Properties predicted by machine learning for real and hypothetical materials (not calculations):

[ML-r²SCAN+rVV10 and r²SCAN] BiAlRb3Sb in R3, rhombohedral: electron-polaron binding energy Eb = 7 meV
[ML-DFT (r2SCAN)] Ge2TiO6 in C2/c, monoclinic: electron-polaron binding energy Eb = 329 meV
[ML-DFT (r2SCAN)] LiZn2BO4 in I212121: electron-polaron binding energy Eb = 124 meV
[ML-DFT (r2SCAN)] MgCu2SiTe2Se2 in C2, monoclinic: electron-polaron binding energy Eb = 5 meV
[ML-DFT (r2SCAN)] BeS in P63mc, hexagonal: electron-polaron binding energy Eb = 47 meV
[ML-DFT (r2SCAN)] Hg2Y2CaK2Sb2O10 in P-3m1, trigonal: electron-polaron binding energy Eb = 120 meV
[ML-DFT (r2SCAN)] Zn2Fe2O5 in Pnma, orthorhombic: electron-polaron binding energy Eb = 182 meV
[ML-DFT (r2SCAN)] BaSb2B4O10 in Pmma, orthorhombic: electron-polaron binding energy Eb = 203 meV
[ML-r²SCAN+rVV10 and r²SCAN] In2TeS2 in I41md, tetragonal: electron-polaron binding energy Eb = 18 meV
[ML-DFT (r2SCAN)] HgCu2AsS4 in Pmn21, orthorhombic: electron-polaron binding energy Eb = 7 meV
[ML-r²SCAN+rVV10 and r²SCAN] LaMg3InAs4 in R3m: electron-polaron binding energy Eb = 13 meV
[ML-r²SCAN+rVV10 and r²SCAN] ZnK4As2 in R-3m, rhombohedral: electron-polaron binding energy Eb = 25 meV